Estimates, from a fitted model

# ML-estimated highest phonon frequency [cm⁻¹]; ML-estimated bulk modulus [GPa]; ML-estimated Debye temperature [kelvins]; ML-estimated formation enthalpy [eV/at.]; ML-estimated melting point [K]
AgC$_{10}$Ga$_{10}$N$_{5}$, 1306 122 492 -0.05 1468
NaRuC2N2, 2083 28.6 273 -0.05 729
EuGeP, 321 53 273 -0.94 1420
Dy$_{2}$MnMgO$_{6}$, 675 174 486 -3.22 2097
CsGdTe$_{2}$, 145 27.2 158 -1.60 1567
Ca$_{2}$KO$_{6}$Cl, 998 54 389 -1.83 1147
CuH$_{4}$Pb$_{2}$S$_{4}$Cl$_{2}$, 2552 26.3 191 -0.51 658
LiFeSb, 305 49.5 261 -0.33 1143
BaLu$_{2}$MgO$_{5}$, 682 131 390 -3.51 2189
CsGa$_{7}$AgOs$_{2}$Pd$_{3}$, 286 106 241 -0.37 1200
Cs$_{2}$PtF$_{4}$, 513 22.2 154 -2.32 882
PrFe$_{3}$(AlO$_{3}$)$_{4}$, 796 215 674 -2.81 1766
SmBS$_{3}$O$_{12}$ [C2/c, No. 15], 1459 42.9 376 -2.10 879
Ca$_{2}$CeSb$_{4}$F$_{28}$, 708 23.2 255 -2.91 642
KGdN$_{2}$, 793 57 295 -0.77 1333
Ta3Cl8, 420 26.3 190 -1.44 854